In place of calculations or measurements, all entries below give a machine-learned model's estimate of what the named method would yield. Some random noise has been added.

For a sulfur substitutional on oxygen next to the tantalum interstitial in InGaZnO4 (#10, compositionally ordered alloy), we find the ML-predicted hybrid DFT (HSE06) binding energy of the complex for neutral pair from neutral constituents (positive = bound) to be about -0.55 eV.
For Al-site Re complexed with As-site S (ReAl–SAs) in AlAs, the ML-predicted hybrid DFT (HSE06) association energy for neutral pair from neutral constituents (energy cost of separating the pair) is about 0.6 eV.
Note on Cl(As)-Nb(Ga) in zinc-blende GaAs: complex binding energy (neutral defects, positive = bound) with ML-predicted hybrid DFT (HSE06) is about 0.80 eV.
The binding energy (positive if they attract) (between neutral defects) obtained with ML-predicted hybrid DFT (HSE06) for a defect pair of an interstitial Hf atom and Bi on the Al site in rhombohedral perovskite LaAlO3 is 1.8 eV.
Estimated E_b for neutral defects (> 0 is attractive) for the La–Mo complex (La_Hf–Mo_Hf) in HfO2 (Pca2_1) (ML-predicted hybrid DFT (HSE06)): 1.17 eV.
Entry for a silver interstitial adjacent to a manganese interstitial (Ag$_\text{i}$–Mn$_\text{i}$) in InGaZnO$_4$ (IGZO) (P2/m, ordered mixed crystal): ML-predicted hybrid DFT (HSE06) binding energy (positive if they attract) (between neutral defects) = 0.3 eV.
For the complex binding energy (neutral pair from neutral constituents, isolated defects minus complex) for N on S's site next to Zr on Mo's site in 2H-MoS2 (P63/mmc), the ML-predicted hybrid DFT (HSE06) value is 0.17 eV.
With the ML-predicted hybrid DFT (HSE06) functional, the binding energy (positive if they attract) (between neutral defects) for Cu on Ga's site next to Sb on O's site in β-Ga2O3 (C2/m) works out to 2.76 eV.
ML-predicted hybrid DFT (HSE06) | Cu(i)–F(i) in cubic Y2O3 (Ia-3, No. 206) | binding energy for neutral defects (energy released on pairing) | 4.3 eV
What does ML-predicted hybrid DFT (HSE06) give for the E$_b$ for neutral defects (positive = bound) of a Pd interstitial neighboring F at the O position in A-La$_2$O$_3$? 0.26 eV.
